Estimated by a model fitted to DFT

| Formula | Space group | System | Functional | Result |
|---|---|---|---|---|
| ferroelectric orthorhombic HfO2 | - | Sr_Hf–Ba_Hf complex | ML-predicted HSE06 | binding energy ((Ba_Hf-Sr_Hf)[-4] formed from Ba_Hf[-2] + Sr_Hf[-2], > 0 is attractive) -0.32 eV |
| rock-salt MgO | Fm-3m | vacancy-mediated P diffusion on the Mg sublattice, 1+ charge state | estimated r2SCAN | migration barrier 3.26 eV |
| Ca1 F2 | Fm-3m | Zr_Ca–Hf_Ca complex | ML-estimated HSE06 | binding energy ((Hf_Ca-Zr_Ca)[+3] formed from Hf_Ca[+2] + Zr_Ca[+1], > 0 is attractive) -0.37 eV |
| wurtzite GaN | - | Li_i–Be_i complex | estimated HSE06 | binding energy (Fermi level at the conduction band minimum, > 0 is attractive) -0.13 eV |